Q: What does ML-r2SCAN+rVV10 give for the I4/m Zr₅Te₄(110)/P6₃/mmc Ru(0001) interface (remark: this method failed a lab check)?
A: The work of separation (WoS) is 2.42 J/m².